The room-temperature ML-estimated band gap energy of GeHgS3 is 3.17 electronvolts.

The room-temperature ML-estimated band gap energy of Zr0.5C0.5O2 is 6.02 electronvolts.

The room-temperature ML-estimated band gap energy of AgKSi2Hg3S8 is 2.80 electronvolts.

The room-temperature ML-estimated band gap energy of Zn2NdRbCl2O3 is 5.82 electronvolts.

The room-temperature ML-estimated band gap energy of Tl3YO3 is 1.34 electronvolts.

The room-temperature ML-estimated band gap energy of In0.9244Rh0.0486Te is 0.45 electronvolts.

The room-temperature ML-estimated band gap energy of NaRuPtNO3 is 0.48 electronvolts.

The room-temperature ML-estimated band gap energy of K1.5Rb0.5SnS2O6 (space group R-3m) is 4.12 electronvolts.

The room-temperature ML-estimated band gap energy of CuIn0.86Al0.14Se2 is 1.17 electronvolts.

The room-temperature ML-estimated band gap energy of BiI0.09Br0.91 is 0.03 electronvolts.

The room-temperature ML-estimated band gap energy of Cu0.08Ag0.24Bi2Se3 is 0.47 electronvolts.

The room-temperature ML-estimated band gap energy of Dy1.4Nd0.6W3O12 is 4.21 electronvolts.